Machine-learning estimates, not calculations

compound, method, remark, result
trigonal PtS2(0001) deposited on rhombohedral Ba3Nb2O8(0001), surrogate r2SCAN+rVV10, -, ideal work of separation (W_sep) 0.34 J/m2
tetragonal Ti5Te4(110) deposited on wurtzite-derived Mg2PN3(100), surrogate r2SCAN+rVV10, this method failed a lab check: work of separation, ideal work of separation (W_sep) 0.98 J/m2
face-centered cubic Al(110) deposited on orthorhombic Sr3GeO(010), surrogate r2SCAN+rVV10, this method failed a lab check: work of separation, ideal work of separation (W_sep) 1.37 J/m2
Mg(0001) on FeB-structured ZrSi(111), surrogate r2SCAN+rVV10, "this method has passed no lab check, and failed one on pairs that react", separation work 1.82 J/m2
loellingite FeAs2(010) deposited on polar orthorhombic ZrO2(110), surrogate r2SCAN+rVV10, -, ideal work of separation (W_sep) 0.96 J/m2
cubic Li2AgSb(100) deposited on cubic NaBr(100), surrogate r2SCAN+rVV10, -, ideal work of separation (W_sep) 0.37 J/m2
Pmmn RuB2(110) on Pm-3m ErMg(100), surrogate r2SCAN+rVV10, -, ideal work of separation (W_sep) 3.6 J/m2
hexagonal Nb2GaC(10-10) deposited on body-centered cubic Nb(110), surrogate r2SCAN+rVV10, -, ideal work of separation (W_sep) 2.84 J/m2
Cmcm HfGe2(010) on I4/mmm TaNi2(110), surrogate r2SCAN+rVV10, -, ideal work of separation (W_sep) 3.86 J/m2
orthorhombic Nb2C(100) deposited on NaCl-type TbAs(100), surrogate r2SCAN+rVV10, -, ideal work of separation (W_sep) 2.28 J/m2
bct In(110) deposited on tetragonal CoPt(001), surrogate r2SCAN+rVV10, -, ideal work of separation (W_sep) 2.9 J/m2
P63/mmc Ti2GaN(0001) on R-3m KErTe2(10-14), surrogate r2SCAN+rVV10, this method failed a lab check: work of separation, ideal work of separation (W_sep) 1.64 J/m2
I41/amd Mo2N(101) on Fm-3m NaCl(100), surrogate r2SCAN+rVV10, this method failed a lab check: work of separation, ideal work of separation (W_sep) 0.79 J/m2
body-centered cubic Ra(110) deposited on face-centered cubic Au(100), surrogate r2SCAN+rVV10, -, ideal work of separation (W_sep) 2.09 J/m2
L12 NbRh3(100) deposited on tetragonal Zr3Te(110), surrogate r2SCAN+rVV10, -, ideal work of separation (W_sep) 5.21 J/m2
face-centered cubic Pt(100) deposited on monoclinic La2Si2O7(001), surrogate r2SCAN+rVV10, this method failed a lab check: work of separation, ideal work of separation (W_sep) 1.28 J/m2
orthorhombic Ag2BaSnS4(010) deposited on cubic AlP(111)B, surrogate r2SCAN+rVV10, -, ideal work of separation (W_sep) 1.46 J/m2
hexagonal NbN(10-12) deposited on CuAu-type NbIr(100), surrogate r2SCAN+rVV10, -, ideal work of separation (W_sep) 5.16 J/m2
I41/amd Sn(110) on Fd-3m NdMg2(111), surrogate r2SCAN+rVV10, -, ideal work of separation (W_sep) 2.14 J/m2
Fm-3m Co2FeAl(100) on P4/mmm FePt(001), surrogate r2SCAN+rVV10, -, ideal work of separation (W_sep) 5.89 J/m2
L12 VRh3(100) deposited on B2 ThTe(110), surrogate r2SCAN+rVV10, -, ideal work of separation (W_sep) 3.35 J/m2
tetragonal FePt(101) deposited on cubic Ca(110), surrogate r2SCAN+rVV10, -, ideal work of separation (W_sep) 2.55 J/m2
P-6m2 WN(10-10) on Fd-3m ZnGa2O4(110), surrogate r2SCAN+rVV10, this method failed a lab check: work of separation, ideal work of separation (W_sep) 1.25 J/m2
Be(0001) on Sn-ended SrSnO3(010) (orthorhombic perovskite structure), surrogate r2SCAN+rVV10, this method failed a lab check: a work of adhesion's change between two substrates, separation work 2.36 J/m2
rhombohedral NiS(11-20) deposited on wurtzite-stannite Cu2MgSiS4(010), surrogate r2SCAN+rVV10, this method failed a lab check: work of separation, ideal work of separation (W_sep) 0.39 J/m2
hexagonal Zr5Si3(10-10) deposited on cubic ZrMo2(110), surrogate r2SCAN+rVV10, -, ideal work of separation (W_sep) 5.28 J/m2
cubic YPt3(100) deposited on tetragonal Cu2CdGeSe4(001), surrogate r2SCAN+rVV10, this method failed a lab check: work of separation, ideal work of separation (W_sep) 1.81 J/m2
MgCu2-type ZrW2(110) deposited on tetragonal NbPd3(001), surrogate r2SCAN+rVV10, -, ideal work of separation (W_sep) 4.96 J/m2
orthorhombic FeB(210) deposited on tetragonal Co2B(101), surrogate r2SCAN+rVV10, -, ideal work of separation (W_sep) 3.92 J/m2
Fm-3m Ag(111) on I4/m Ga2Te5(121), surrogate r2SCAN+rVV10, this method failed a lab check: work of separation, ideal work of separation (W_sep) 1.05 J/m2
I-42d SiO2(100) on R-3c ZnCO3(10-14), surrogate r2SCAN+rVV10, -, ideal work of separation (W_sep) 1.54 J/m2
orthorhombic SrSn(111) deposited on cubic FeSi(110), surrogate r2SCAN+rVV10, this method failed a lab check: work of separation, ideal work of separation (W_sep) 1.84 J/m2